{"formula": "cubic Si₃C₅", "sg": "#215", "case": "missing C atom", "xc": "ML-r2SCAN with HSE06 band edges", "remark": "further charges may be stable", "transition level ε(0/-) measured from the VBM [eV]": 1.93}